ML-r2SCAN predicts that LuCoSn in Pnma has a Young's modulus of elasticity of 127 GPa.
ML-r2SCAN+rVV10 gives La6As3PS2 in No. 12 a Young's modulus of elasticity of 116 GPa.
ML-r2SCAN gives Zn27Pb2Sn24Bi4 in No. 12 a Young's modulus of elasticity of 61 GPa.
ML-r2SCAN predicts that La15Y12Cu8Pd5 in No. 2 has a Young's modulus of elasticity of 47.9 GPa.
ML-r2SCAN gives TiW3P4 in P-6m2 a Young's modulus of elasticity of 339 GPa.
ML-r2SCAN predicts that Sc4W3 in No. 148 has a Young's modulus of elasticity of 117 GPa.
ML-r2SCAN gives Ba28Sr2PdRh in No. 146 a Young's modulus of elasticity of 13.3 GPa.
ML-r2SCAN gives ZrZnGa2 in No. 131 a Young's modulus of elasticity of 180 GPa.